Sc2SiO5 (space group Cmc21) / ML-r2SCANh, of the electrons alone, at long wavelengths / birefringence: 0.03
rhombohedral IrAgCu₂₄Eu₂O₂₇ (space group R32) / ML-DFT (r2SCAN) / mean field temperature: 149 K
tetragonal AlY₂Rh (space group I4/mmm) / ML-DFT (r2SCAN) / daylight through a 10 nm film: 33 %
orthorhombic SnIrAgSe₄ (space group Imma) / ML-r2SCAN shifted to the HSE06 gap / refractive index at 589 nm: 4.0